## β-Ca<sub>3</sub>Al<sub>2</sub>N<sub>4</sub>, magnesium on the calcium site (Mg<sub>Ca</sub>), defect formation energy minimized over growth conditions
ML-r2SCAN with HSE06 band edges results
remark: further charges may be stable
defect formation energy at mid-gap: 0.8 eV

## Cu<sub>3</sub>MnS<sub>4</sub> (space group I-42m)
ML-DFT-PBEsol results
room-temperature resistivity: 43 μΩ-cm

## Pt3Si2 (space group C2/m), (111) surface
an ML model of the study of adsorption in HSE06+D4 (starting from r2SCAN's structures) results
E<sub>ads</sub> of OH (HSE06+D4): -0.9 eV

## CeTi<sub>8</sub>Ir<sub>3</sub>N<sub>16</sub> (space group Cmcm)
ML-DFT (r2SCAN) results
rigidity modulus: 132 GPa

## Y<sub>2</sub>Zn<sub>2</sub>O<sub>5</sub>/monolayer MoS<sub>2</sub> heterojunction
ML-r2SCAN with hybrid band edges results
remark: a learned potential made the glass; this method failed a lab check
conduction band offset (Y<sub>2</sub>Zn<sub>2</sub>O<sub>5</sub> minus MoS<sub>2</sub>): 2.2 eV

## Sc<sub>2</sub>Cu<sub>5</sub>Sn<sub>3</sub>Sb<sub>5</sub>Te<sub>15</sub> (space group P2<sub>1</sub>/m)
ML-r2SCAN+rVV10 results
enthalpy of formation: -0.3 eV per atom

## Ca<sub>3</sub>AlP<sub>3</sub> (space group Pnma), lanthanum on the calcium site (La<sub>Ca</sub>)
ML-r2SCAN with HSE06 band edges results
remark: further charges may be stable
(+1/0) donor level above the valence band: 1.5 eV

## Ba<sub>2</sub>Hf<sub>7</sub>O<sub>16</sub> (space group R-3), oxygen monovacancy (V<sub>O</sub>)
ML-DD-RSH-CAM results
remark: further charges may be stable
(+1/0) donor level above the valence band: 4.9 eV

## Cs<sub>3</sub>ScF<sub>6</sub> (tricesium hexafluoroscandate) (space group P2<sub>1</sub>/c), (0 0 1) surface, from the bulk band edges
ML-hybrid DFT (HSE06) results
ionisation energy: 7.8 eV

## melt-quenched amorphous Al<sub>0.58</sub>Ti<sub>0.36</sub>Ba<sub>0.06</sub>O<sub>x</sub>
ML-r2SCAN+rVV10 results
remark: a learned potential made the glass
mass per unit volume: 3.7 g/cm^3

## melt-quenched amorphous Ge–As (76 at.% Ge and 24 at.% As)
ML-r2SCAN+rVV10 results
remark: a learned potential made the glass
Young's modulus of elasticity: 64 GPa

## orthorhombic ScGe(010) on top of orthorhombic SrZrO<sub>3</sub>(010)
ML-r2SCAN+rVV10 with HSE06 band edges results
remark: this method failed a lab check
Schottky barrier height for electrons: 0.9 eV

## orthorhombic PdF<sub>4</sub>(110)/tetragonal SrS<sub>2</sub>(100) heterostructure
ML-r2SCAN+rVV10 with HSE06 band edges results
VBO (PdF<sub>4</sub> relative to SrS<sub>2</sub>): -1.9 eV

## Li<sub>6</sub>Nb<sub>5</sub>SbF<sub>36</sub> (space group P3)
ML-r2SCAN+rVV10 results
CBM effective mass: 36 m₀

## Rb<sub>2</sub>Mg<sub>3</sub>CoSn<sub>2</sub>O<sub>7</sub> (space group P1)
ML-DFT (r2SCAN) results
remark: without LO-TO splitting
highest Γ-point phonon frequency: 702 cm⁻¹

## SnSi<sub>2</sub>S<sub>5</sub> (space group C2/m), (1 1 0) surface
ML-DFT (r2SCAN) results
surface formation energy: 0.0 J/m²

## amorphous Si0.9Al0.1O0.43P1.01 on GaN
ML-r2SCAN with hybrid band edges results
remark: a learned potential made the glass; this method failed a lab check
conduction band offset (Si<sub>0.9</sub>Al<sub>0.1</sub>O<sub>0.43</sub>P<sub>1.01</sub> minus GaN): 1.5 eV

## Re3Ti on amorphous SiO2
ML-DFT (r2SCAN) results
remark: a learned potential made the glass
unrelaxed interfacial separation energy per unit area: 2.3 J/m²

## P63/mmc WS2(0001) on F-43m CdTe(110)
ML-r2SCAN+rVV10 results
remark: this method failed a lab check
work of separation W<sub>sep</sub>: 0.2 J/m²

## WO<sub>3</sub> (tungstic oxide) (space group P-1), interstitial hydrogen atom (H<sub>i</sub>)
ML-hybrid DFT (HSE06) results
remark: further charges may be stable
(+1/0) donor level above the valence band: 3.0 eV

## LaPO<sub>4</sub>/monolayer WS<sub>2</sub> heterojunction
ML-r2SCAN with hybrid band edges results
remark: a learned potential made the glass; this method failed a lab check
conduction band offset (LaPO<sub>4</sub> minus WS<sub>2</sub>): 3.2 eV

## AgMgH2Br8 (space group P-1)
ML-r2SCAN+rVV10 results
m<sub>h</sub>*: 2.6 m₀

## MgMnB<sub>14</sub> (space group Imma), (0 0 1) surface
ML-RPBE results
DFT-RPBE adsorption energy E<sub>ads</sub> of N: -0.8 eV

## V<sub>5</sub>Se<sub>8</sub> (space group R3m)
ML-DFT (r2SCAN) results
B<sub>0</sub>: 60 GPa

## SrGeN<sub>2</sub> (space group Cmce), (0 1 0) surface
ML-DFT (r2SCAN) results
ionisation energy: 2.5 eV

## iridium containing dissolved hydrogen at 750 kelvin
ML-DFT (r2SCAN) results
Gibbs free energy of grain boundary segregation: -0.5 eV

## YSn<sub>3</sub> deposited on GaSb(110)
ML-r2SCAN with HSE06 band edges results
remark: this method failed a lab check
Schottky barrier height for electrons: 0.3 eV

## TmHf31C32 (space group C2/m)
ML-DFT (r2SCAN) results
enthalpy of formation: -1.0 eV per atom

## Pb<sub>3</sub>MgCoO<sub>6</sub> (space group C2/c)
ML-hybrid DFT (HSE06) results
ε<sub>inf</sub>: 5.9

## tetragonal BiOCl(001)/tetragonal Ba<sub>2</sub>SnO<sub>4</sub>(001) stack
ML-r2SCAN+rVV10 results
remark: this method failed a lab check
work of separation W<sub>sep</sub>: 0.3 J/m²

## YCuMn (space group Pnma)
ML-DFT (r2SCAN) results
room-temperature resistivity: 88 μΩ-cm

## a-W–Al (87 at.% W and 13 at.% Al)
ML-DFT (r2SCAN) results
remark: a learned potential made the glass; the modulus is about 15% above a fully relaxed glass's
Young's modulus of elasticity: 223 GPa